Rough figures, taken from calculations and perturbed at random.

The table lists the approximate r2SCAN+rVV10 with HSE06 band edges n-type SBH for the Ga(010)/corundum-type Al2O3(01−12) interface as about 3.77 eV.
With approximate r2SCAN+rVV10 with HSE06 band edges, the n-type SBH for Pnma Ru4Si3(001) on Cmc21 Bi2GeO5(110) (remark: this method failed a lab check: a barrier's change between two metals on one substrate) is about 0.7 eV.
The approximate r2SCAN+rVV10 with HSE06 band edges value of the n-type SBH for I41/amd YSi2(103) on C2/m AlNbO4(001) (remark: this method failed a lab check: a barrier's change between two metals on one substrate) is 0.8 eV.
For reference, the approximate r2SCAN with HSE06 band edges n-type SBH for YAu on H-terminated diamond(111) (remark: this method failed its lab check) is 4.33 eV.
This section concerns the interface between NbRh and AlGaAs2(001) (remark: this method failed its lab check), whose n-type SBH in approximate r2SCAN with HSE06 band edges is about 1.19 eV.
Entry for MoSi2 on Si(110), with segregated S (remark: this method failed its lab check): approximate r2SCAN with HSE06 band edges n-type SBH = about -0.04 eV.
Next is the interface between TiPt8 and CdSe(000-1) (remark: this method failed its lab check), where approximate r2SCAN with HSE06 band edges puts the n-type SBH at 0.13 eV.
In this work, the n-type SBH for P4/mmm TiAl(001) on P2_12_12_1 BaGeO3(001) (remark: this method failed a lab check: a barrier's change between two metals on one substrate) at the approximate r2SCAN+rVV10 with HSE06 band edges level is about -0.09 eV.
In the case of the interface between Zr2Pd and InAlAs2(110) (remark: this method failed its lab check), the n-type SBH from approximate r2SCAN with HSE06 band edges is about 0.23 eV.
Applied to the interface between V3Ge and AlN(10-10) (remark: this method failed its lab check), approximate r2SCAN with HSE06 band edges gives the n-type SBH as 2.30 eV.
We consider a-Hf0.7B0.3O1.85/monolayer WSe2 (remark: a learned potential made the glass; this method failed its lab check), for which the approximate r2SCAN with hybrid band edges conduction-band offset ΔEc (barrier for electrons) is 1.30 eV.
In the approximate r2SCAN+rVV10 with HSE06 band edges description of Cmcm NbB(010) on P63mc CdS(10-10) (remark: this method failed a lab check: a barrier's change between two metals on one substrate), the n-type SBH is -0.23 eV.
In approximate r2SCAN+rVV10 with HSE06 band edges, the n-type SBH associated with Fm-3m NdSb(100) on Fd-3m Lu2Ti2O7(100) (remark: this method failed a lab check: a barrier's change between two metals on one substrate; 4f levels left out) is 0.52 eV.
Here the n-type SBH for Fm-3m Rh(111) on P-3m1 SrZn2As2(0001) (remark: this method failed a lab check: a barrier's change between two metals on one substrate) is given by approximate r2SCAN+rVV10 with HSE06 band edges as about 0.74 eV.
Method: approximate r2SCAN with hybrid band edges; property: conduction-band offset ΔEc (barrier for electrons); structure: a-Tm0.7Al0.3O1.29N0.14/GaN (remark: a learned potential made the glass; this method failed a lab check: barrier for electrons; 4f levels left out); value: 1.35 eV.
For Bi(0001) on Nb2O5(110) (B-type pentoxide structure), we find the approximate r2SCAN+rVV10 with HSE06 band edges n-type SBH to be 1.19 eV.
Density functional theory with approximate r2SCAN with HSE06 band edges puts the n-type SBH for the interface between ScNi5 and AlN(0001) (remark: this method failed its lab check) at 2.4 eV.
For the n-type SBH of the interface between TiGa3 and SiGe(001) (remark: this method failed its lab check), approximate r2SCAN with HSE06 band edges yields 0.72 eV.
